Values estimated by a neural network for known or invented materials (not calculations).

With ML-r2SCAN+U, we obtain for MnSr3Sn2(PO4)6 (R3) an estimated minimum direct band gap of 2.82 eV. With ML-DFT-HSE06, we obtain for Cd4Co3WS3O7 (P213) an estimated minimum direct band gap of 2.00 eV. With ML-r2SCAN+rVV10, we obtain for FrRbY3InSe8 (P21) an estimated minimum direct band gap of 1.82 eV. With ML-DFT-HSE06, we obtain for SbBaSnSe2S (Cmcm) an estimated minimum direct band gap of 0.72 eV. With ML-GW (G0W0 from HSE06), we obtain for MoLiO4 (C2/c, #15) an estimated minimum direct band gap of 5.22 eV. Calculations on CaGa2SiO6 (P-1) with ML-DFT-r2SCAN yield an estimated minimum direct band gap of 4.26 eV. Calculations on NaYSe2O8 (C2/m, #12) with ML-DFT-r2SCAN yield an estimated minimum direct band gap of 4.54 eV. Calculations on MnHNO3 (P2_1/c, #14) with ML-r2SCAN+U+rVV10 yield an estimated minimum direct band gap of 2.77 eV. With ML-DFT-HSE06, we obtain for Hf3Sr2S8 (C2, #5) an estimated minimum direct band gap of 2.79 eV. With ML-DFT-HSE06, we obtain for PaKRbBr6 (P-1, #2) an estimated minimum direct band gap of 3.29 eV. With ML-DFT-HSE06, we obtain for Sr12TeP6Se2 (C2/m, #12) an estimated minimum direct band gap of 1.71 eV. With ML-DFT-HSE06, we obtain for V2Al3LiTe8 (Imm2, #44) an estimated minimum direct band gap of 1.04 eV. Calculations on In2PbO4 (I4/mmm, #139) with ML-optB86b-vdW yield an estimated minimum direct band gap of 1.81 eV. With ML-r2SCAN+rVV10, we obtain for C24H22FeN4O2 (P-1, #2) an estimated minimum direct band gap of 2.35 eV. Calculations on Al2Mn2Rb2O7 (P-3m1, #164) with ML-DFT-HSE06 yield an estimated minimum direct band gap of 4.21 eV. Calculations on V9Tl2Hf7Na3O39 (R-3c, #167) with ML-DFT-HSE06 yield an estimated minimum direct band gap of 4.23 eV. With ML-DFT-HSE06, we obtain for Na2PSe3 (P2_12_12_1, #19) an estimated minimum direct band gap of 2.83 eV. Calculations on Al2Ag2Te3Se (C2, #5) with ML-HSE06+D3 yield an estimated minimum direct band gap of 2.12 eV. With ML-DFT-HSE06, we obtain for Sn2TeI2 (P2_1/m, #11) an estimated minimum direct band gap of 1.57 eV. With ML-DFT-HSE06, we obtain for (C12H10O4Br2)Cl2 (I-4, #82) an estimated minimum direct band gap of 3.64 eV. Calculations on K3Ac3Ti3AlCrS15 (Cmm2) with ML-DFT-HSE06 yield an estimated minimum direct band gap of 2.11 eV. Calculations on Sn2PaLi3Se6 (C2/m, #12) with ML-DFT-HSE06 yield an estimated minimum direct band gap of 1.68 eV. Calculations on Ni2K3SbO6 (C2/m, #12) with ML-DFT-HSE06 yield an estimated minimum direct band gap of 4.39 eV. Calculations on P2O5 (I4_1/amd, #141) with ML-r2SCAN+rVV10 yield an estimated minimum direct band gap of 5.92 eV. With ML-DFT-HSE06, we obtain for Sr7Ge2NbN9 (P2_1/m, #11) an estimated minimum direct band gap of 2.83 eV. With ML-DFT-HSE06, we obtain for In15FeO24 (C2, #5) an estimated minimum direct band gap of 2.64 eV. Calculations on MgCrTi(PO4)3 (R3c) with ML-r2SCAN+U+rVV10 yield an estimated minimum direct band gap of 2.56 eV. Calculations on WGaLiTeO8 (P2, #3) with ML-DFT-r2SCAN yield an estimated minimum direct band gap of 3.06 eV. Calculations on Sc2GaNiF6 (P21) with ML-r2SCAN+U yield an estimated minimum direct band gap of 1.40 eV. With ML-DFT-r2SCAN, we obtain for Na6Ca2Nb2Ga10S20O5 (P-1) an estimated minimum direct band gap of 2.13 eV. With ML-DFT-HSE06, we obtain for Mg6Ba15Sb4As2S12 (C2/m, #12) an estimated minimum direct band gap of 1.64 eV. Calculations on ZrLi2Rb2Se4 (C222, #21) with ML-r2SCAN+rVV10 yield an estimated minimum direct band gap of 2.84 eV.